# Approximate values from a learned model for possibly hypothetical materials (not calculations)

According to ML-r²SCAN+rVV10, ZrMn3Be2AlNi4 in P-4m2 has a shear modulus G of 73 GPa.
According to ML-r2SCAN, Sr12Au5Hf2 in P63/mmc has an estimated band-gap energy of 0.0 eV.
According to ML-r2SCAN, amorphous La0.53Si0.41Ta0.06O1.765 (remark: a learned potential made the glass) has an estimated Eg (with band tails) of 4.4 eV.
According to ML-r2SCAN, Na2BaSiTeS3 in Cm has a K0 of 30 GPa.
According to ML-r²SCAN+rVV10, Pm-3m TbMg(100) on P63/mmc BN(0001) (remark: this method failed a lab check) has a work per unit area to separate the interface into two free surfaces of 0.5 J/m2.
According to ML-HSE06, BaHo2Ni2S7 in No. 12 (remark: 4f levels left out) has an estimated band-gap energy of 0.7 eV.
At the ML-r²SCAN+rVV10 level, amorphous Al47H53 at 1.626 g/cm³ (remark: a learned potential made the glass) shows a Young's modulus of 50 GPa.
According to ML-HSE06+SOC, the junction between In0.75Ga0.25As0.5625Sb0.4375 and Zn0.1875Cd0.8125Se0.375Te0.625, coherently strained to (001)-oriented ZnTe (remark: this method failed a lab check) has a valence band lineup (first layer measured from the second layer) of 0.5 eV.
At the ML-r2SCAN level, a (111)-oriented surface of Li3CrCl3F3 in No. 15 shows a VBM depth below vacuum of 6.6 eV.
At the ML-r2SCAN level, ZrCo2Ga5 in No. 139 shows a K0 of 135 GPa.
At the ML-r²SCAN+rVV10 level, a CoSi2(110) contact to 1L HfS2 shows an unrelaxed work of adhesion of 0.5 J/m2.
At the ML-r²SCAN+rVV10 level, amorphous Hf50La40Zr10 oxynitride with 31% N (remark: a learned potential made the glass) shows a Young's modulus of 111 GPa.
At the ML-r²SCAN+rVV10 level, a (001)-oriented surface of Nb2PO10 in No. 18 (from the bulk band edges) shows a VBM depth below vacuum of 8.6 eV.
According to ML-HSE06, Sr3GaSbO7 in I4mm has a high-frequency dielectric constant of 3.6.
At the ML-r²SCAN+U level, Gd7Cu16SnO32 in P1 shows a K0 of 168 GPa.
According to ML-r²SCAN with HSE06 band edges, NiSi/AlN(10-10) (remark: this method failed a lab check) has an Ec − EF at the interface of 2.5 eV.
According to ML-r²SCAN+rVV10 with HSE06 band edges, monolayer BiOBr on Sn(101) (remark: this method failed a lab check) has an Ec − EF at the interface of -0.4 eV.
According to ML-r²SCAN+rVV10, BaTe2 in C2/c (at 300 K) has a phonon thermal conductivity of the isotopically pure crystal of 1.3 W/(m·K).
According to ML-HSE06, CaZr5ScInO14 in No. 73 has an estimated band-gap energy of 5.0 eV.
According to ML-r2SCAN, NiAs/GaSb(001) has an interface energy E_int of 0.7 J/m2.
At the ML-r2SCAN level, NbCrB4 in No. 191 shows a formation energy of -0.6 eV per atom.
At the ML-r²SCAN+rVV10 with HSE06 band edges level, an I4/mmm Na2HgO2(001)/R-3m RbYS2(11-20) heterostructure, fit 2 shows a valence band lineup (film measured from the substrate) of -0.6 eV.
At the ML-RPBE level, a (0001)-oriented surface of Nb3ZnC2 in No. 194 shows an energy of oxygen adsorption with the revised Perdew–Burke–Ernzerhof (RPBE) functional of -2.2 eV.
At the ML-r2SCAN level, ZrO2 covered by crystalline Ag3Os (remark: a learned potential made the glass; this method failed a lab check) shows an effective work function of the metal on the dielectric of 4.3 eV.